Approximate values from a learned model for known or invented materials (not first-principles results):

ML-r2SCAN+rVV10 gives ZnP2O4 [P21/c] (at 300 K) a CV per unit volume of 2.1 MJ/(m³ K).
ML-DFT-r2SCAN predicts that NaAl3Se5 [P1] (at 300 K) has a CV per unit volume of 1.4 MJ/(m³ K).
ML-DFT-r2SCAN predicts that Sc2CrFeSb2O9 [Pc] (at 300 K) has a CV per unit volume of 2.6 MJ/(m³ K).
ML-DFT-r2SCAN gives tetragonal YBi2O4Cl [P4/mmm] (at 300 K) a CV per unit volume of 2.1 MJ/(m³ K).
ML-DFT-r2SCAN predicts that rhombohedral CsZnP3O9 [R3] (at 300 K) has a CV per unit volume of 1.8 MJ/(m³ K).
ML-DFT-r2SCAN gives rhombohedral NiZrO3 [R-3] (at 300 K) a CV per unit volume of 2.9 MJ/(m³ K).
ML-r2SCAN+U predicts that Tl5W2O12 [Pmn21] (at 300 K) has a CV per unit volume of 2.3 MJ/(m³ K).
ML-r2SCAN+rVV10 gives BiCuO2F [I-42m] (at 300 K) a CV per unit volume of 2.6 MJ/(m³ K).
ML-DFT-r2SCAN predicts that monoclinic La4Nd2Hf3C6N18 [Cm] (at 300 K) has a CV per unit volume of 2.0 MJ/(m³ K).
ML-DFT-r2SCAN predicts that orthorhombic Ba(OH)Cl [P212121] (at 300 K) has a CV per unit volume of 1.6 MJ/(m³ K).
ML-r2SCAN+rVV10 predicts that tetragonal Cs2PtCl4 [P4/mmm] (at 300 K) has a CV per unit volume of 1.1 MJ/(m³ K).
ML-DFT-r2SCAN predicts that monoclinic BiGaSb2O8 [C2/c] (at 300 K) has a CV per unit volume of 2.6 MJ/(m³ K).